# Neural-network predictions for known or invented materials (not first-principles results)

With ML-r²SCAN+U, we obtain for KGeF6 in P4_2nm, no. 102 an effective hole mass parallel to the ab plane of 13.9 mₑ.